Estimates, from a fitted model

# ML-estimated Debye θ [K]; ML-estimated polycrystalline bulk modulus [GPa]
InHfZrC | 380, 140
ZrTiVN₃ | 710, 250
Ca₂Ag₆P₅ | 230, 71
LiTa₂PO₈ | 440, 110
BaCrTe3 | 170, 38
Zr₂TbNi₂C | 290, 130
Co₁₀Pr₄Sn₂₁ | 300, 100
CF3 | 210, 6.6
CaMnPt | 240, 80
CeSrCoO₄ | 390, 120
Mn₂Ag₃Ge | 250, 90
Ba₂CO₄ | 250, 60
TaVGaN | 410, 210
Fe₂.₅₈₀₂Ir₀.₀₇₉₈Pt₅B₂ | 270, 240
PrCuGe₀.₆Sn₀.₄ | 280, 77
Ga₀.₉Sb₀.₈₄O₀.₉₇I₀.₀₃ | 260, 51
RbFe₂Sb₂ | 200, 35
Hf₂TlAgPbS₆ | 200, 50
Cs2O5 | 140, 16
Au₂Ti₂Se₂O₅ | 270, 68
YbGa₅Fe | 300, 90
Er₂₆As₈Ga₉ | 260, 75
YbMg₂Ga₂ | 270, 51
InCS3 | 220, 28
Pr(Sb₃Rh)₄ | 260, 100
Na₃In₂Co₂Bi₃O₁₂ | 330, 90
Ce₃Pd₂₀As₆ | 230, 130
YbPt₂Pb | 170, 120
Cs₀.₄₇Ba₁.₅₃ | 84, 5.9
Sc₃TlAg₂Se₂S₄ | 240, 63
BaK2GeSe4 | 180, 23
Gd₂MgZr | 210, 45